Estimated by a model fitted to DFT

With surrogate r2SCAN+rVV10, we obtain for VH₂ (111) (Fm-3m) on a Ti (10-11) (P6₃/mmc) substrate a work of separation of 3.96 J m⁻².